Estimated by a model fitted to DFT

## β-SiC, pair made of ruthenium incorporated on the carbon sublattice and chlorine incorporated on the carbon sublattice
ML-predicted HSE06 hybrid DFT results
binding energy Eb for neutral pair from neutral constituents (energy released on pairing): 0.68 eV

## rutile TiO2 (No. 136), pair made of boron incorporated on the titanium sublattice and aluminum incorporated on the titanium sublattice
surrogate HSE06 hybrid DFT results
binding energy Eb for (Al_Ti-B_Ti)⁰ formed from Al_Ti¹⁻ + B_Ti¹⁺ (energy released on pairing): 0.67 eV

## wurtzite GaN (P63mc), Ca on Ga's site next to interstitial Cu
surrogate HSE06 hybrid DFT results
binding energy Eb for (Ca_Ga-Cu_i)⁰ formed from Ca_Ga¹⁻ + Cu_i¹⁺ (energy released on pairing): 0.89 eV

## wurtzite AlN (P63mc), Y on Al's site next to interstitial K
ML-predicted HSE06 hybrid DFT results
binding energy Eb for neutral pair from neutral constituents (energy released on pairing): 0.29 eV

## CuAu-I ordered InGaAs2 (P-4m2), Mg on Ga's site next to interstitial Ga, an ordered alloy
estimated HSE06 hybrid DFT results
binding energy Eb for (Mg_Ga-Ga_i)⁰ formed from Mg_Ga¹⁻ + Ga_i¹⁺ (energy released on pairing): 0.64 eV

## diamond-cubic C, Cu_i diffusion, q=-1
estimated r2SCAN meta-GGA results
migration barrier: 1.9 eV

## zinc-blende SiGe (F-43m), P on Si's site next to S on Ge's site, an ordered alloy
surrogate HSE06 hybrid DFT results
binding energy Eb for neutral pair from neutral constituents (energy released on pairing): 1.12 eV

## CdTe (F-43m), C migration by the vacancy mechanism, zinc-blende, on Te's site, paired with a vacancy of Te, charge -2
surrogate HSE06 hybrid DFT results
migration barrier: 1.92 eV